A machine-learned model estimated all of the following values to approximate the stated functional; they are not calculations or measurements. Some random noise has been added.

The ML-estimated r2SCAN relaxed film-substrate work of separation for B-ended TiB2(0001) (aluminium diboride structure) covered first with an amount of Cr equivalent to 1/2 ML and then with Cu(001) (remark: not checked against measurements) is about 3.04 J/m2.
ML-estimated r2SCAN predicts the segregation energy (negative when the best interface site is more stable than a site inside the semiconductor) for the vanadium interstitial where amorphous Y0.8Sr0.2O1.4 meets Si(001) (remark: an idealized interface; a learned potential made the glass) to be 0.0 eV.
The dopant segregation energy (best interface site relative to the semiconductor interior, negative if the interface is preferred) for the Au interstitial at the boundary between Si(111) and a film of Pd (fcc) (remark: an idealized interface), according to ML-estimated r2SCAN, is -1.8 eV.
Based on ML-estimated HSE06, the binding energy (drop in energy from two distant neutral defects to one neutral pair) for Ca at a site normally held by Ga directly beside P on the Ga sublattice in wurtzite GaN is estimated at 3.7 eV.
The ML-estimated r2SCAN result for the relaxed interfacial work of separation of the Bi(0001)/V-ended VB2(0001) (aluminium diboride structure) boundary decorated with Cl at a coverage of 0.57 ML (remark: not checked against measurements) is 0.8 J/m².
The ML-estimated r2SCAN prediction for the segregation energy (energy change on moving the dopant from inside the semiconductor to its most stable interface site) of an interface between amorphous Al0.6Si0.4O1.7 and Si(001) containing an interstitial Ru atom (remark: an idealized interface; a learned potential made the glass) is 0.0 eV.
The ML-estimated HSE06 number for the binding energy (separated minus paired, all defects neutral) of the Zr_Ti substitutional defect next to a single Ag atom replacing Ti in rutile TiO2 is about 0.1 eV.
Modelling the Al_i defect located at the Si(001)/YSe (relaxed from COD 1538958) boundary (remark: an idealized interface) with ML-estimated r2SCAN, one finds that the segregation energy (negative when the best interface site is more stable than a site inside the semiconductor) is about -2.2 eV.
For silicon containing an interstitial Cr atom attached to a dopant-vacancy complex of composition Zn2V, the ML-estimated HSE06 trapping energy (energy released when the neutral cluster binds one more neutral interstitial) is 2.2 eV.
At the ML-estimated HSE06 level, the pair binding energy (energy of the isolated neutral defects minus that of the neutral pair) for a single Y atom replacing Si paired with the Be-on-Ge substitution at nearest-neighbour distance in SiGe (F-43m) is 1.6 eV.
Within ML-estimated r2SCAN+rVV10, the relaxed separation work (lower of the values for leaving the impurity on the film or on the substrate) for a film of Bi(0001) on NiSi2(110) (fluorite structure) with 2.14 ML of H at the interface (remark: this method has passed no lab check, and failed one on pairs that react) comes to 0.3 J/m².
For the Pt2Sn3 (relaxed from COD 1522860)/Si(110) heterointerface hosting an extra Ni atom between lattice sites (remark: an idealized interface), ML-estimated r2SCAN gives the dopant segregation energy (best interface site relative to the semiconductor interior, negative if the interface is preferred) as -1.1 eV.
Estimated defect-pair binding energy for Ni at a site normally held by W as a nearest neighbour of a single Se vacancy in bulk 2H-WSe2 (remark: all defects neutral) (ML-estimated HSE06): 1.6 eV.
What does ML-estimated HSE06 give for the complex binding energy (sum of the two neutral formation energies minus that of the neutral pair) of the As-on-C substitution immediately neighbouring Cr at an interstitial site in 4H-SiC? 0.4 eV.
The ML-estimated r2SCAN value of the dopant segregation energy (positive if the dopant prefers the semiconductor interior to every interface site) for an interface between Mo3Ga and Si(110) containing S on the Si sublattice (remark: an idealized interface) is about -2.74 eV.
For a dopant-vacancy complex of composition Se2SV in germanium (remark: all defects neutral), we find the ML-estimated HSE06 overall binding energy to be about 6.8 eV.
For reference, the ML-estimated HSE06 pair stabilization energy (energy saved by combining two neutral defects into a neutral complex) for the first-neighbour pair formed by a single Sn atom replacing Cd and Sb occupying one Te site in zinc-blende CdTe is 2.1 eV.
